Machine-learning estimates, not calculations

| Formula | Functional | Remark | Result |
|---|---|---|---|
| Rh(111)/zircon-structured ScPO4(100) interface | ML-predicted r²SCAN+rVV10 | this method failed a lab check: a work of adhesion's change between two substrates | interface separation energy 0.8 J/m2 |
| tetragonal BaSrTi2O6(100) [perovskite (110)] on cubic Si(110) | ML-predicted r²SCAN+rVV10 | - | work of separation per unit area 1.88 J/m2 |
| β-Co(110) on orthorhombic Ca2SiO4(100) | ML-predicted r²SCAN+rVV10 | this method failed a lab check: work of separation | work of separation per unit area 1.17 J/m2 |
| P42/mnm V8N(110) on I4/mmm In(101) | ML-predicted r²SCAN+rVV10 | - | work of separation per unit area 2.93 J/m2 |